Estimates, from a fitted model

Columns: ML-estimated atomic volume [Å³/atom]; ML-estimated linear coefficient of thermal expansion [×10⁻⁶ K⁻¹]; ML-estimated energy of formation [eV/atom]; ML-estimated compression modulus [GPa]
Mg<sub>2</sub>Co<sub>2</sub>P<sub>2</sub>S | 14.68 11.7 -0.80 107
YGe<sub>3</sub> | 19.80 15.2 -0.53 78
K3VH2Cr2O10 | 14.45 28.1 -2.0 29.6
HfO | 12.10 7.5 -2.8 226
Pr<sub>2</sub>Al<sub>6</sub>Si<sub>4</sub>Pt | 20.1 10.3 -0.60 91
Cr9Re3C11H22O4 | 9.35 17.7 -0.32 45.8
CeCOF<sub>2</sub> | 13.95 15.4 -3.0 72
CsRuClNO<sub>4</sub> | 19.42 28.5 -1.0 17.4